Neural-network predictions for real and hypothetical materials (not first-principles results).

Calculations on Ta8TiRu6W26 [C2/m] with ML-r2SCAN meta-GGA yield a D(E$_F$) of 0.415 per eV per atom.
Calculations on Tm$_3$Mg$_2$Ru [Cmmm] with ML-r2SCAN meta-GGA yield a D(E$_F$) of 0.519 per eV per atom.
With ML-r2SCAN meta-GGA, we obtain for Sc$_5$Co$_4$Cu [P4/mmm] a D(E$_F$) of 0.399 per eV per atom.
With ML-r²SCAN+rVV10, we obtain for Zn4InSe5 [R3m] a D(E$_F$) of 0.127 per eV per atom.
Calculations on Sr$_2$WPt$_4$Mg$_3$ [P$\bar{4}$m2] with ML-r2SCAN meta-GGA yield a D(E$_F$) of 0.516 per eV per atom.
With ML-r2SCAN meta-GGA, we obtain for MgTa$_3$Ga$_{27}$Sb$_6$Pd$_2$ [Cmcm] a D(E$_F$) of 0.255 per eV per atom.
Calculations on Ba12InGa5 [Immm] with ML-r2SCAN meta-GGA yield a D(E$_F$) of 0.665 per eV per atom.
Calculations on HfZr$_3$Nb$_4$As$_4$C$_4$ [P$\bar{3}$m1] with ML-r2SCAN meta-GGA yield a D(E$_F$) of 0.254 per eV per atom.
Calculations on ordered Zr$_{0.5}$Ti$_{1.5}$Zn [Cmcm] with ML-r2SCAN meta-GGA yield a D(E$_F$) of 0.75 per eV per atom.
Calculations on Sc$_2$Co$_2$Ge [C2/c] with ML-r2SCAN meta-GGA yield a D(E$_F$) of 0.472 per eV per atom.
Calculations on Ca$_2$IrGa [R3m] with ML-r²SCAN+rVV10 yield a D(E$_F$) of 0.617 per eV per atom.
With ML-r2SCAN meta-GGA, we obtain for GeSc$_4$Ga$_4$ [I4/mmm] a D(E$_F$) of 0.596 per eV per atom.
Calculations on YTl$_3$ [Pm$\bar{3}$m] with ML-r2SCAN meta-GGA yield a D(E$_F$) of 0.510 per eV per atom.
With ML-r2SCAN meta-GGA, we obtain for AuSe [Pnma] a D(E$_F$) of 0.235 per eV per atom.
Calculations on V$_4$ZnIr$_2$Sb [Amm2] with ML-r2SCAN meta-GGA yield a D(E$_F$) of 0.455 per eV per atom.
Calculations on IrVTe4 [Pmn21] with ML-r²SCAN+rVV10 yield a D(E$_F$) of 0.320 per eV per atom.
Calculations on Ru$_2$NbSi [P4/mmm] with ML-r2SCAN meta-GGA yield a D(E$_F$) of 0.570 per eV per atom.
Calculations on La$_6$RhBi$_2$ [P$\bar{6}$2m] with ML-r²SCAN+rVV10 yield a D(E$_F$) of 0.81 per eV per atom.
Calculations on ScInSi [Pnma] with ML-r2SCAN meta-GGA yield a D(E$_F$) of 0.369 per eV per atom.
Calculations on FeZnSn [P4bm] with ML-r2SCAN meta-GGA yield a D(E$_F$) of 0.409 per eV per atom.
Calculations on Sr$_2$Hf$_5$MnIn$_3$Pb$_6$ [P321] with ML-r2SCAN meta-GGA yield a D(E$_F$) of 0.451 per eV per atom.
With ML-r2SCAN meta-GGA, we obtain for Y$_2$CoAgC [P4/mmm] a D(E$_F$) of 0.405 per eV per atom.
With ML-r2SCAN meta-GGA, we obtain for Ta$_3$MoIr$_4$ [P2/m] a D(E$_F$) of 0.674 per eV per atom.
With ML-r2SCAN meta-GGA, we obtain for NiRuSb$_6$ [C2/m] a D(E$_F$) of 0.0134 per eV per atom.
With ML-r2SCAN meta-GGA, we obtain for Sr$_2$RhBa$_6$Zn [C2/m] a D(E$_F$) of 0.80 per eV per atom.
Calculations on LaZn$_2$RuAl [I$\bar{4}$m2] with ML-r2SCAN meta-GGA yield a D(E$_F$) of 0.574 per eV per atom.
With ML-r2SCAN meta-GGA, we obtain for In$_5$Sn$_4$Sb$_2$ [C2/m] a D(E$_F$) of 0.418 per eV per atom.
With ML-r2SCAN meta-GGA, we obtain for Pt$_2$AuZn$_5$ [I4/mmm] a D(E$_F$) of 0.274 per eV per atom.
Calculations on Ca$_2$NiGa [R3m] with ML-r²SCAN+rVV10 yield a D(E$_F$) of 0.83 per eV per atom.
With ML-r2SCAN meta-GGA, we obtain for Zr$_2$Co$_2$Ir [Immm] a D(E$_F$) of 0.78 per eV per atom.
Calculations on Ti$_9$Cu$_4$Ag$_2$S$_{18}$ [P$\bar{3}$m1] with ML-r2SCAN meta-GGA yield a D(E$_F$) of 0.395 per eV per atom.
Calculations on Y6ReAs2 [Imm2] with ML-r2SCAN meta-GGA yield a D(E$_F$) of 0.421 per eV per atom.